amorphous Si43As13P14Te30
functional: ML-r2SCAN+rVV10
remark: a learned potential made the glass
formation energy per atom: 0.06 eV atom⁻¹

a-W-Ta-Y (37 at.% Ta and 10 at.% Y, balance W)
functional: ML-r²SCAN
remark: a learned potential made the glass
formation energy per atom: 0.36 eV atom⁻¹

melt-quenched amorphous calcium aluminum zinc oxide (Al/(Ca+Al+Zn) = 0.38, Zn/(Ca+Al+Zn) = 0.18)
functional: ML-r2SCAN+rVV10
remark: a learned potential made the glass
formation energy per atom: -2.96 eV atom⁻¹

melt-quenched amorphous SiC0.724 (2.644 g/cc)
functional: ML-r2SCAN+rVV10
remark: a learned potential made the glass
formation energy per atom: 0.23 eV atom⁻¹